The (103) facet of MnFeNi2Al4 (Imm2, orthorhombic) was studied in ML-r²SCAN, where its surface energy σ equals 1.89 J/m^2.